Task: estimate the ML-r²SCAN+rVV10 with HSE06 band edges result for P63/mcm Y5Ge3(0001) on Pa-3 PtAs2(110) (remark: this method failed a lab check).
Answer: electron barrier 0.4 eV

Task: estimate the ML-r²SCAN+rVV10 with HSE06 band edges result for hexagonal WN(0001) on cubic Y2O3(110) (remark: this method failed a lab check).
Answer: electron barrier 1.5 eV

Q: What does ML-r²SCAN+rVV10 with HSE06 band edges give for P63/mmc Zr3Al3C5(0001) on F-43m AlSb(100) (remark: this method failed a lab check)?
A: The electron barrier is 1.0 eV.

Q: What does ML-r²SCAN+rVV10 with HSE06 band edges give for P63/mmc AlTi4N3(0001) on C2/m BiSe2(10-1) (remark: this method failed a lab check)?
A: The electron barrier is 0.5 eV.

Q: What does ML-r²SCAN+rVV10 with HSE06 band edges give for Pm-3m ZrRh3(100) on Ia-3 Mg3P2(110), fit 2 (remark: this method failed a lab check)?
A: The electron barrier is 0.4 eV.

Q: What does ML-r²SCAN+rVV10 with HSE06 band edges give for P6/mmm ScB2(10-11) on P63/mmc HfTe2(0001) (remark: this method failed a lab check)?
A: The electron barrier is 0.1 eV.

Q: What does ML-r²SCAN+rVV10 with HSE06 band edges give for ZrSi2-type HfGe2(010) on cubic GaAs(100) (remark: this method failed a lab check)?
A: The electron barrier is 0.9 eV.

Task: estimate the ML-r²SCAN+rVV10 with HSE06 band edges result for hexagonal La(0001) on kesterite Cu2ZnGeTe4(001) (remark: this method failed a lab check).
Answer: electron barrier 0.0 eV

Task: estimate the ML-r²SCAN+rVV10 with HSE06 band edges result for tetragonal TiAlN2(110) [rock salt (100)] on tetragonal Cu2HgSiTe4(001) (remark: this method failed a lab check).
Answer: electron barrier 0.0 eV

Q: What does ML-r²SCAN+rVV10 with HSE06 band edges give for cubic LaMg2(111) on BaO2(100) (I4/mcm) (remark: this method failed a lab check)?
A: The electron barrier is 0.8 eV.

Task: estimate the ML-r²SCAN+rVV10 with HSE06 band edges result for hcp Lu(10-10) on rock-salt KF(100) (remark: this method failed a lab check).
Answer: electron barrier 0.7 eV

Q: What does ML-r²SCAN+rVV10 with HSE06 band edges give for orthorhombic FeAl6(111) on tetragonal Ga2AsP(001) [zincblende (100)] (remark: this method failed a lab check)?
A: The electron barrier is 1.1 eV.

Task: estimate the ML-r²SCAN+rVV10 with HSE06 band edges result for P63/mmc RhTe(10-10) on P-3m1 HfSe2(0001) (remark: this method failed a lab check).
Answer: electron barrier 0.3 eV

Q: What does ML-r²SCAN+rVV10 with HSE06 band edges give for P63/mmc Mg(10-11) on I-42d ZnGeP2(110) (remark: this method failed a lab check)?
A: The electron barrier is 1.0 eV.

Task: estimate the ML-r²SCAN+rVV10 with HSE06 band edges result for fcc Ag(100) on rhombohedral RbLaS2(0001) (remark: this method failed a lab check).
Answer: electron barrier 3.0 eV

Q: What does ML-r²SCAN+rVV10 with HSE06 band edges give for cubic HfN(100) on cubic ZnSe2(100) (remark: this method failed a lab check)?
A: The electron barrier is 0.9 eV.

Task: estimate the ML-r²SCAN+rVV10 with HSE06 band edges result for trigonal SiTe2(01-11) on SiC(110) (F-43m) (remark: this method failed a lab check).
Answer: electron barrier 0.4 eV

Task: estimate the ML-r²SCAN+rVV10 with HSE06 band edges result for cubic YB12(100) on rhombohedral CaMgC2O6(10-14) (remark: this method failed a lab check).
Answer: electron barrier 2.6 eV

Task: estimate the ML-r²SCAN+rVV10 with HSE06 band edges result for trigonal PtSe2(0001) on cubic CdF2(110), coincidence cell 2 (remark: this method failed a lab check).
Answer: electron barrier 1.8 eV

Task: estimate the ML-r²SCAN+rVV10 with HSE06 band edges result for tetragonal TiAlN2(001) [rock salt (100)] on cubic SiGe(110) (remark: this method failed a lab check).
Answer: electron barrier 1.1 eV

Task: estimate the ML-r²SCAN+rVV10 with HSE06 band edges result for tetragonal TiAl(101) on tetragonal Si3Ge(112) [diamond structure (110)] (remark: this method failed a lab check).
Answer: electron barrier 0.3 eV

Q: What does ML-r²SCAN+rVV10 with HSE06 band edges give for cubic TiC(100) on cubic K2O(111) (remark: this method failed a lab check)?
A: The electron barrier is 2.6 eV.

Task: estimate the ML-r²SCAN+rVV10 with HSE06 band edges result for tetragonal Ti5Si4(001) on hexagonal MoS2(0001) (remark: this method failed a lab check).
Answer: electron barrier 0.6 eV

Q: What does ML-r²SCAN+rVV10 with HSE06 band edges give for D03 Fe3Si(111) on monoclinic ZrSe3(001) (remark: this method failed a lab check)?
A: The electron barrier is 0.1 eV.